Estimated by a model fitted to DFT

Pm-3m HfIr3 (111) covered by Pm-3m ScPt3 (111)
functional: ML-r2SCAN+rVV10
interface separation energy: 5.37 J/m2

Fm-3m Na2Te (111) covered by P6_3/mmc Ti2AlC (0001)
functional: ML-r2SCAN+rVV10
remark: this method failed a lab check: work of separation
interface separation energy: 1.11 J/m2

P4_2/ncm AuBr (001) covered by Pbca PdSe2 (001)
functional: ML-r2SCAN+rVV10
interface separation energy: 0.31 J/m2

Pnma BaI2 (001) covered by Pnma Fe3C (010)
functional: ML-r2SCAN+rVV10
remark: this method failed a lab check: work of separation
interface separation energy: 0.63 J/m2

F-43m CdS (110) covered by Pnnm Ti2Se (100)
functional: ML-r2SCAN+rVV10
remark: this method failed a lab check: work of separation
interface separation energy: 2.13 J/m2

Pm-3m Cu3Au (111) covered by P6_3/mmc Ru (10-11)
functional: ML-r2SCAN+rVV10
interface separation energy: 3.82 J/m2

Cmc2_1 Bi2GeO5 (110) covered by Cmcm HfGe2 (010)
functional: ML-r2SCAN+rVV10
remark: this method failed a lab check: work of separation
interface separation energy: 1.97 J/m2

Pm-3n Mo3Ga (100) covered by Pbcn V2C (110)
functional: ML-r2SCAN+rVV10
interface separation energy: 5.16 J/m2

Pm-3m Sr3BiN(110) on Im-3 IrSb3(110)
functional: ML-r2SCAN+rVV10
interface separation energy: 1.45 J/m2

W (110) bonded to Ni2Si (101)
functional: ML-r2SCAN+rVV10
remark: this method has passed no lab check, and failed one on pairs that react
work of interfacial separation per unit area: 4.84 J/m2

Pm-3m KMgH3(110) on Pnma LaGaO3(100)
functional: ML-r2SCAN+rVV10
interface separation energy: 2.23 J/m2

Pna2_1 ZnCl2 (100) covered by P6/mmm NbAu2 (10-10)
functional: ML-r2SCAN+rVV10
remark: this method failed a lab check: work of separation
interface separation energy: 1.71 J/m2

R-3m Ti5Al2C3(0001) on Fd-3m LaPt2(111)
functional: ML-r2SCAN+rVV10
interface separation energy: 3.61 J/m2

Pnma BaBr2 (100) covered by P-4m2 InGaAs2 (112) [zincblende (110)]
functional: ML-r2SCAN+rVV10
interface separation energy: 0.38 J/m2

F-43m GaN (110) covered by P2_1/m MoTe2 (001)
functional: ML-r2SCAN+rVV10
remark: this method failed a lab check: work of separation
interface separation energy: 0.45 J/m2

AgMg (110) bonded to W5Si3 (101)
functional: ML-r2SCAN+rVV10
remark: this method has passed no lab check, and failed one on pairs that react
work of interfacial separation per unit area: 2.51 J/m2

Fd-3m LuRh2(100) on F-43m BeSe(100)
functional: ML-r2SCAN+rVV10
remark: this method failed a lab check: work of separation
interface separation energy: 2.61 J/m2

I4/mmm In(110) on Fd-3m ZrW2(100)
functional: ML-r2SCAN+rVV10
interface separation energy: 3.37 J/m2

Fm-3m RbI (100) covered by Fm-3m MgO (100)
functional: ML-r2SCAN+rVV10
interface separation energy: 0.26 J/m2

F-43m BN (110) covered by Fm-3m KF (100)
functional: ML-r2SCAN+rVV10
interface separation energy: 0.7 J/m2

Fd-3m ZrW2(110) on I4/mmm NbPd3(001)
functional: ML-r2SCAN+rVV10
interface separation energy: 4.96 J/m2

C2/c Cu6Sn5 (001) covered by Pm-3m FeNi3 (100)
functional: ML-r2SCAN+rVV10
interface separation energy: 3.1 J/m2

I4/mmm BaO2(001) on Ibam SiS2(010)
functional: ML-r2SCAN+rVV10
interface separation energy: 0.32 J/m2

P-3m1 Ba3MgNb2O9 (0001) covered by Fm-3m BaF2 (111)
functional: ML-r2SCAN+rVV10
interface separation energy: 0.8 J/m2

Fm-3m YH2 (111) covered by I4_1md TaP (101)
functional: ML-r2SCAN+rVV10
interface separation energy: 2.55 J/m2

F-43m CdTe (100) covered by P6/mmm HfB2 (10-11)
functional: ML-r2SCAN+rVV10
remark: this method failed a lab check: work of separation
interface separation energy: 1.71 J/m2

Cmcm YGe(001) on R-3 Mo3Te4(10-11)
functional: ML-r2SCAN+rVV10
interface separation energy: 1.22 J/m2

Pnma Ir2Si (010) covered by Pnnm NiSb2 (010)
functional: ML-r2SCAN+rVV10
interface separation energy: 2.24 J/m2

Fm-3m ThN(111) on P63/mmc Hf(0001)
functional: ML-r2SCAN+rVV10
interface separation energy: 3.47 J/m2

F-43m BeTe (111)B covered by P-3m1 Ta2C (0001)
functional: ML-r2SCAN+rVV10
remark: this method failed a lab check: work of separation
interface separation energy: 2.05 J/m2

Pm-3n W (110) covered by C2/m Ta2Te3 (20-1)
functional: ML-r2SCAN+rVV10
interface separation energy: 1.59 J/m2

Pnnm CaCl2 (110) covered by Fm-3m Co (111)
functional: ML-r2SCAN+rVV10
remark: this method failed a lab check: work of separation
interface separation energy: 0.56 J/m2